Machine-learned estimates follow: all values approximate what the named method would give, and none is a calculation or measurement. Some random noise has been added.

With exchange and correlation described by ML-estimated r2SCAN, the interfacial dopant segregation energy for the B_i defect at the interface of Ge(111) with an overlayer of VSi2 (remark: an idealized interface) is -4.02 eV.
Within ML-estimated HSE06, the full dissociation energy (cost of separating the cluster into a vacancy and individual dopants, all neutral) for a monovacancy with three Bi and one Sb substituted in its first shell in Si comes to 6.9 eV.
If you need the segregation energy (minimum dopant energy over interface sites minus its energy within the semiconductor) for one Hf atom in an interstitial position at the interface of CaAl2 (relaxed from COD 1010450) on Si(111) (remark: an idealized interface), ML-estimated r2SCAN gives -0.79 eV.
When the Mg(0001)/rock salt-type MgO(001) interface with Zr at a coverage of 0.89 ML (remark: not checked against measurements) is treated with ML-estimated r2SCAN, the separation energy per unit area (after relaxation, impurity kept on the side that minimizes the energy) is 1.41 J/m².
For Pd at an interstitial site adjacent to Cd on a host lattice site in Si, the ML-estimated HSE06 complex binding energy (sum of the two neutral formation energies minus that of the neutral pair) is 1.6 eV.
For one Si atom in place of a host Ge atom immediately neighbouring the vanadium-on-Ge substitution in Ge (Fd-3m), ML-estimated HSE06 gives the pair binding energy (energy of the isolated neutral defects minus that of the neutral pair) as about 0.30 eV.
ML-estimated r2SCAN+rVV10 puts the relaxed work of separation (cost per unit area of detaching the film, with the impurity on the more favourable face) for Os(0001) in contact with rutile-type GeO2(110) across an interface containing Cl at a coverage of 1/2 ML (remark: this method failed a lab check: a work of adhesion's change between two substrates) at about 0.26 J/m².
The pair binding energy that ML-estimated HSE06 assigns to a single P atom replacing As directly beside P on the Al sublattice in AlAs (remark: all defects neutral) is 0.46 eV.
ML-estimated r2SCAN puts the segregation energy (final minus initial energy as the dopant leaves the semiconductor interior for the best interface site) for Ru at an interstitial site at the Si(001) face beneath a layer of amorphous Zr0.7La0.3O1.85 (remark: an idealized interface; a learned potential made the glass) at -0.02 eV.
With exchange and correlation described by ML-estimated r2SCAN, the relaxed separation work for Au(111)/Re-ended ReB2(0001) (rhenium diboride structure) with Cl at an areal density of 2.0 nm^-2 between film and substrate (remark: not checked against measurements) is 1.3 J/m2.
Note on Au at an interstitial site with the Ru interstitial as its nearest neighbour in ZrSiO4 (I41/amd): pair binding energy (neutral charge states, negative if unbound) with ML-estimated HSE06 is about 2.1 eV.
With the ML-estimated r2SCAN functional, the work of adhesion (energy per area to part the interface into relaxed surfaces, leaving the impurity where the energy is lower) for Cu3Au(111) in contact with Co-ended FeSi-type CoSi(111) across an interface containing 0.44 ML of H (remark: not checked against measurements) works out to 1.76 J/m².
ML-estimated r2SCAN separation energy per unit area (after relaxation, impurity kept on the side that minimizes the energy) for a layer of Ag(111) on a substrate of B-ended W2B(001) (CuAl2 structure) with C at an areal density of 7.6 nm^-2 sandwiched between them (remark: not checked against measurements): about 1.18 J/m2.
